# Output of a DFT surrogate for possibly hypothetical materials (not calculations)

ML-DFT (r2SCAN) predicts that Ba2Zr3TaAl6B3O3 (P-3m1) has a formation energy per atom of -1.25 eV per atom.